Machine-learning estimates, not calculations

surrogate r²SCAN+rVV10 gives Pna21 MgGeN2(010) on F-43m AlP(110) a work of separation of 1.6 J m⁻².
surrogate r²SCAN+rVV10 gives a Zr(0001)/Al2O3(100) (β-gallia structure) stack (remark: this method failed a lab check: a work of adhesion's change between two substrates) a work of separation of 1.3 J m⁻².
surrogate r²SCAN+rVV10 predicts that P-6m2 LiPd(0001) on R-3c AlF3(10-14) (remark: this method failed a lab check: work of separation) has a work of separation of 1.4 J m⁻².
surrogate r²SCAN+rVV10 predicts that a CoAl(110)/VB(101) (CrB structure) stack (remark: this method has passed no lab check, and failed one on pairs that react) has a work of separation of 3.9 J m⁻².
surrogate r²SCAN+rVV10 predicts that orthorhombic LiC(101) with a tetragonal Nb3B2(100) overlayer (remark: this method failed a lab check: work of separation) has a work of separation of 1.7 J m⁻².
surrogate r²SCAN+rVV10 predicts that tetragonal Hf5Te4(110) with a cubic TiIr3(100) overlayer has a work of separation of 2.8 J m⁻².
surrogate r²SCAN+rVV10 predicts that Fd-3m MgCu2(111) on P42/mnm SnO2(101) (remark: this method failed a lab check: work of separation) has a work of separation of 2.8 J m⁻².
surrogate r²SCAN+rVV10 predicts that cubic Rb2TeCl6(100) with a CaFe2O4-type SrY2O4(001) overlayer has a work of separation of 0.4 J m⁻².
surrogate r²SCAN+rVV10 gives a RuAl(110)/HfSi(111) (FeB structure) stack (remark: this method has passed no lab check, and failed one on pairs that react) a work of separation of 3.7 J m⁻².
surrogate r²SCAN+rVV10 predicts that β-W(110) with an orthorhombic Zr2Se(100) overlayer has a work of separation of 2.8 J m⁻².
surrogate r²SCAN+rVV10 gives orthorhombic Ni2Ge(100) with a tetragonal MoO2(100) overlayer a work of separation of 1.1 J m⁻².
surrogate r²SCAN+rVV10 gives Fm-3m CaO(100) on P-421m BaSe3(001) a work of separation of 0.4 J m⁻².